La₄As₂TeHf [P2/m, No. 10] | ML-r2SCAN meta-GGA | estimated band gap: 0.00 eV